Surrogate-model predictions

At the estimated HSE06 level, substitutional sulfur on the oxygen sublattice paired with a hydrogen atom at an interstitial site in rhombohedral LaAlO3 in R-3c (remark: shallow levels aren't counted) shows a transition level below conduction band (+7/+5) of 4.96 eV.
According to estimated HSE06, Cd on Al's site next to La on Al's site in wurtzite AlN in P63mc has an energy released by the reaction Cd_Al(-1) + La_Al(0) → Cd_Al–La_Al(-1) of 0.01 eV.